Rough figures, taken from calculations and perturbed at random

Compound & System & Theory & Pairing energy for Fermi energy at the conduction band edge (positive if bound) [eV] \\
\hline
monoclinic hafnium(IV) oxide & pair made of a titanium dopant on a hafnium site and a scandium dopant on a hafnium site & approximate HSE06 & -0.5 \\